Predictions of a model fitted to DFT for real and hypothetical materials (not simulated directly)

compound & theory & remark & separation energy per unit area [J m⁻²] \\
\hline
bilayer YCTe & ML-r²SCAN+rVV10 & this method failed a lab check & 0.303 \\
bilayer NbS$_2$Br$_2$ (space group 12) & ML-r²SCAN+rVV10 & this method failed a lab check & 0.224 \\
bilayer VSiTe3 & ML-r²SCAN+rVV10 & this method failed a lab check & 0.290 \\
Li$_2$Pd(OH)$_6$ (2L) & ML-r²SCAN+rVV10 & this method failed a lab check & 0.684 \\
1T-NbTe$_2$ bilayer & ML-r²SCAN+rVV10 & this method failed a lab check & 0.394 \\
ZrOS (2L) & ML-r²SCAN+rVV10 & this method failed a lab check & 0.344 \\
GaSnTe (2L) & ML-r²SCAN+rVV10 & this method failed a lab check & 0.243 \\
Nb$_2$AgS$_4$ (2L) & ML-r²SCAN+rVV10 & this method failed a lab check & 0.406 \\
bilayer CoI2 & ML-r²SCAN+rVV10 & this method failed a lab check & 0.217 \\
bilayer VTiTe4 & ML-r²SCAN+rVV10 & this method failed a lab check & 0.361 \\
NbNi$_2$Se$_2$ (2L) & ML-r²SCAN+rVV10 & this method failed a lab check & 0.378 \\
bilayer SnNiTe4 & ML-r²SCAN+rVV10 & this method failed a lab check & 0.465 \\